| Crystal | Symmetry | Case | Method | Result |
|---|---|---|---|---|
| AlCe3Te6 | R-3m | neutral vacant Al site, aluminum chemical potential at its upper limit | ML-r2SCAN+rVV10 | formation energy 1.1 eV |
| Sc6Ni2Cu | Immm | - | ML-r2SCAN+rVV10 | rigidity modulus 29 GPa |
| Hf4CoS8 | C2/m | - | ML-r²SCAN | heat of formation -1.6 eV per atom |
| Sb2(SO4)3 | P-1 | - | ML-r²SCAN | heat of formation -1.4 eV per atom |